{"compound": "LiCe2Ag3PN3", "space_group": "Pca21, No. 29", "method": "ML-r²SCAN with spin–orbit coupling", "conduction-band spin-splitting coefficient α [eV Å]": 0.1347}
{"compound": "RhPS", "space_group": "Pbca, No. 61", "method": "ML-r²SCAN with spin–orbit coupling", "conduction-band spin-splitting coefficient α [eV Å]": 0.0000}
{"compound": "Cs2RbCoH6", "space_group": "Fm-3m, No. 225", "method": "ML-r²SCAN with spin–orbit coupling", "conduction-band spin-splitting coefficient α [eV Å]": 0.0000}
{"compound": "In4V2O11", "space_group": "P-1, No. 2", "method": "ML-r²SCAN with spin–orbit coupling", "conduction-band spin-splitting coefficient α [eV Å]": 0.0000}
{"compound": "LiHPO3F", "space_group": "P-1, No. 2", "method": "ML-r²SCAN with spin–orbit coupling", "conduction-band spin-splitting coefficient α [eV Å]": 0.0000}
{"compound": "CaLa7NdAs4O23", "space_group": "P-1, No. 2", "method": "ML-r²SCAN with spin–orbit coupling", "conduction-band spin-splitting coefficient α [eV Å]": 0.0000}
{"compound": "Li6CdCl8", "space_group": "Fm-3m, No. 225", "method": "ML-r²SCAN with spin–orbit coupling", "conduction-band spin-splitting coefficient α [eV Å]": 0.0000}
{"compound": "Tl2TeCl2Br4", "space_group": "I4/m, No. 87", "method": "ML-r²SCAN with spin–orbit coupling", "conduction-band spin-splitting coefficient α [eV Å]": 0.0000}
{"compound": "Sr2LiC6NF9", "space_group": "Pna21, No. 33", "method": "ML-r²SCAN with spin–orbit coupling", "conduction-band spin-splitting coefficient α [eV Å]": 0.0114}
{"compound": "C9H14Br2O2", "space_group": "P-1, No. 2", "method": "ML-r²SCAN with spin–orbit coupling", "conduction-band spin-splitting coefficient α [eV Å]": 0.0000}
{"compound": "Cu2Yb3Cl8", "space_group": "C2/m", "method": "ML-r²SCAN with spin–orbit coupling", "conduction-band spin-splitting coefficient α [eV Å]": 0.0000}
{"compound": "CsKPdH2", "space_group": "I4mm, No. 107", "method": "ML-r²SCAN with spin–orbit coupling", "conduction-band spin-splitting coefficient α [eV Å]": 0.2000}
{"compound": "SrLa2O4", "space_group": "Fd-3m, No. 227", "method": "ML-r²SCAN with spin–orbit coupling", "conduction-band spin-splitting coefficient α [eV Å]": 0.0000}
{"compound": "RbZnAlF6", "space_group": "P-31c, No. 163", "method": "ML-r²SCAN with spin–orbit coupling", "conduction-band spin-splitting coefficient α [eV Å]": 0.0000}
{"compound": "Ag2H6Se14SOF2", "space_group": "Pc", "method": "ML-r²SCAN with spin–orbit coupling", "conduction-band spin-splitting coefficient α [eV Å]": 0.1235}
{"compound": "Li2BeSiS4", "space_group": "Pc, No. 7", "method": "ML-r²SCAN with spin–orbit coupling", "conduction-band spin-splitting coefficient α [eV Å]": 0.0529}
{"compound": "Bi2OS2", "space_group": "P4/nmm", "method": "ML-r²SCAN with spin–orbit coupling", "conduction-band spin-splitting coefficient α [eV Å]": 0.0000}
{"compound": "Ca2LiP4", "space_group": "P21/c, No. 14", "method": "ML-r²SCAN with spin–orbit coupling", "conduction-band spin-splitting coefficient α [eV Å]": 0.0000}
{"compound": "Sr3Li4CdIn4O12", "space_group": "P21/m, No. 11", "method": "ML-r²SCAN with spin–orbit coupling", "conduction-band spin-splitting coefficient α [eV Å]": 0.0000}
{"compound": "Li3CdH5", "space_group": "I4/mcm", "method": "ML-r²SCAN with spin–orbit coupling", "conduction-band spin-splitting coefficient α [eV Å]": 0.0000}
{"compound": "CsDyO2", "space_group": "C2/c, No. 15", "method": "ML-r²SCAN with spin–orbit coupling", "conduction-band spin-splitting coefficient α [eV Å]": 0.0000}
{"compound": "NaAgH6C8N4O2", "space_group": "P21/c, No. 14", "method": "ML-r²SCAN with spin–orbit coupling", "conduction-band spin-splitting coefficient α [eV Å]": 0.0000}
{"compound": "KScHf3CN4", "space_group": "R3m, No. 160", "method": "ML-r²SCAN with spin–orbit coupling", "conduction-band spin-splitting coefficient α [eV Å]": 0.1062}
{"compound": "Li3Bi5Cu2S10", "space_group": "Pnnm, No. 58", "method": "ML-r²SCAN with spin–orbit coupling", "conduction-band spin-splitting coefficient α [eV Å]": 0.0000}
{"compound": "C5H4ZnNO3S", "space_group": "P-1, No. 2", "method": "ML-r²SCAN with spin–orbit coupling", "conduction-band spin-splitting coefficient α [eV Å]": 0.0000}
{"compound": "SrAcAgTe4Se", "space_group": "C2, No. 5", "method": "ML-r²SCAN with spin–orbit coupling", "conduction-band spin-splitting coefficient α [eV Å]": 0.3575}
{"compound": "CaMg2Se3", "space_group": "P-31m", "method": "ML-r²SCAN with spin–orbit coupling", "conduction-band spin-splitting coefficient α [eV Å]": 0.0000}
{"compound": "Rb2NbF4", "space_group": "R3m, No. 160", "method": "ML-r²SCAN with spin–orbit coupling", "conduction-band spin-splitting coefficient α [eV Å]": 0.0563}
{"compound": "Na3Ta2NbSi3O15", "space_group": "P21/c, No. 14", "method": "ML-r²SCAN with spin–orbit coupling", "conduction-band spin-splitting coefficient α [eV Å]": 0.0000}
{"compound": "CsRbMg2S3", "space_group": "C2/m, No. 12", "method": "ML-r²SCAN with spin–orbit coupling", "conduction-band spin-splitting coefficient α [eV Å]": 0.0000}
{"compound": "RbMnO4", "space_group": "Pnma, No. 62", "method": "ML-r²SCAN with spin–orbit coupling", "conduction-band spin-splitting coefficient α [eV Å]": 0.0000}
{"compound": "Rb2Ge2Se5", "space_group": "C2/c, No. 15", "method": "ML-r²SCAN with spin–orbit coupling", "conduction-band spin-splitting coefficient α [eV Å]": 0.0000}